Q: What does ML-r2SCAN+rVV10 give for Bi₂O₂Se(112) covered by rhombohedral GeTe(112̄0) (remark: this method failed a lab check)?
A: The work of separation (WoS) is 0.6 J/m2.

Q: What does ML-r2SCAN+rVV10 with HSE06 band edges give for the Cu₃VS₄(110)/hexagonal MoTe₂(0001) heterojunction?
A: The barrier height for holes going from Cu₃VS₄ to MoTe₂ is 0.3 eV.

Q: What does ML-r²SCAN give for ScRuAl₄ (Pmma, No. 51)?
A: The ΔE_f is -0.6 eV atom⁻¹.

Task: estimate the ML-r2SCAN+rVV10 result for the Pb(111)/1L-α-In₂Se₃ (octahedral In down) contact.
Answer: ideal work of separation (unrelaxed) 0.5 J/m2